ML estimates:

formula; symmetry; case; theory; remark; result
tetragonal MnPd(101)/orthorhombic MoO3(100); -; -; ML-r2SCAN+rVV10 with HSE06 band edges; this method failed a lab check; electron barrier 0.27 eV
PtVF6; No. 148; at T = 300 K; ML-r2SCAN+U; -; isotopically pure lattice thermal conductivity 10.9 W/(m K)
ScV3Fe7Co3Cu3; No. 2; -; ML-r2SCAN meta-GGA; -; plasma frequency 2.72 eV
amorphous Zr41Hf33La26 oxynitride with 18% N; -; -; ML-r2SCAN+rVV10; a learned potential made the glass; formation energy -3.34 eV/atom